Machine-learning estimates, not calculations

| crystal | functional | remark | work of interfacial separation [J m⁻²] |
|---|---|---|---|
| film of La2Zr2O7 (110) on LaN (100) | surrogate r2SCAN+rVV10 | - | 1.2 |
| film of Ru (10-10) on MgGeP2 (101) | surrogate r2SCAN+rVV10 | this method failed a lab check: work of separation | 2.9 |
| film of Pt (111) on MgPdF6 (0001) | surrogate r2SCAN+rVV10 | this method failed a lab check: work of separation | 1.8 |
| film of Y3Ge4 (001) on CaMoO4 (101) | surrogate r2SCAN+rVV10 | this method failed a lab check: work of separation | 1.1 |
| film of Al (100) on InGaAs2 (100) [zincblende (110)] | surrogate r2SCAN+rVV10 | this method failed a lab check: work of separation | 1.1 |
| Pmmn Cu3Sn(001) on Pm-3m TbHg(100) | surrogate r2SCAN+rVV10 | - | 2.5 |
| film of CaWO4 (001) on Ag2ZnSnS4 (001) | surrogate r2SCAN+rVV10 | - | 0.6 |
| P4/mmm FePd(101) on I4/mmm La2BiO2(103) | surrogate r2SCAN+rVV10 | - | 1.6 |